Surrogate-model predictions

Sb on Ga's site next to interstitial H in InGaZnO4 (P2/m) (an ordered alloy) was studied in ML-predicted HSE06, where its binding energy (attraction positive) for Sb_Ga(+2) + H_i(+1) + 2 e⁻ → Sb_Ga–H_i(+1) equals -0.38 eV.
The P_In-W_In complex in zinc-blende InP was studied in ML-HSE06, where its defect-pair binding energy for P_In(0) + W_In(0) → P_In–W_In(0) equals 0.64 eV.
A complex of a single Cd atom replacing Al and an extra H atom between lattice sites at nearest-neighbour separation in α-Al2O3 (R-3c) was studied in ML-estimated HSE06 (remark: shallow levels aren't counted), where its transition level for 0/-2 relative to the VBM equals 5.96 eV.
Within estimated HSE06, Ba on C's site next to interstitial Cr in 4H-SiC (P63mc) (remark: shallow levels aren't counted) is found to have a thermodynamic +4/+2 level above the valence band of 0.14 eV.
Within ML-estimated HSE06, a complex of a single Na atom replacing Hf and the As_O substitutional defect at nearest-neighbour separation in m-HfO2 (remark: shallow levels aren't counted) is found to have a charge transition level (+4/+2) below the conduction band minimum of 3.84 eV.
The Be_Si-Sn_Si complex in α-quartz SiO2 was studied in ML-predicted HSE06 (remark: shallow levels aren't counted), where its ε(+1/0) referenced to the valence band edge equals 0.2 eV.
The 1NN complex of the Be-on-Hf substitution with La substituting for Zr in HfZrO4 (Pc) (an ordered alloy) was studied in surrogate HSE06, where its binding energy of the 0 complex equals 1.63 eV.
Within surrogate HSE06, Hf in interstitial configuration in the +2 charge state in WSe2 (P63/mmc) (bulk 2H) is found to have an activation energy for migration of 1.77 eV.
Within ML-estimated HSE06, a complex of a Ba_Ga substitution and substitutional Be on the Ga sublattice in zinc-blende GaSb (F-43m) is found to have a complex binding energy for total charge -2 of 0.05 eV.
Within ML-predicted HSE06, Br on Si's site next to interstitial Cr in diamond cubic Si is found to have a binding energy of the pair in charge state +3 of -0.11 eV.
Migration of interstitial Zr in C (Fd-3m) (diamond-cubic, charge +1) was studied in ML-predicted HSE06, where its migration barrier equals 2.53 eV.
Interstitially diffusing Zn carrying total charge +3 in anatase TiO2 was studied in ML-estimated r2SCAN, where its migration energy equals 1.01 eV.
As migration by the interstitial mechanism in SnO2 (P42/mnm) (rutile, charge -1) was studied in ML-r2SCAN, where its migration enthalpy equals 0.94 eV.
Within surrogate HSE06, the Ga interstitial next to an interstitial Ga atom in α-GaN (remark: shallow levels aren't counted) is found to have an energy of the +4/+2 transition above the valence band top of 1.23 eV.
An As atom occupying a Hf site paired with substitutional N on the O sublattice in hafnon, HfSiO4 was studied in surrogate HSE06, where its binding energy (attraction positive) for As_Hf(+1) + N_O(+3) → As_Hf–N_O(+4) equals 0.64 eV.
Vacancy-assisted As on O sites (with V_O) with charge +3 in monoclinic ZrO2 was studied in estimated r2SCAN, where its hopping barrier for long-range diffusion equals 2.56 eV.